{"compound": "45.1Ta2O5·31.9Bi2O3·23TeO2 glass", "method": "ML-r2SCAN+rVV10", "remark": "a learned potential made the glass", "formation energy relative to the pure elements [eV/atom]": -2.3}
{"compound": "78.2Ta2O5·18.2SiO2·3.6Al2O3 glass", "method": "ML-r2SCAN+rVV10", "remark": "a learned potential made the glass", "formation energy relative to the pure elements [eV/atom]": -3.0}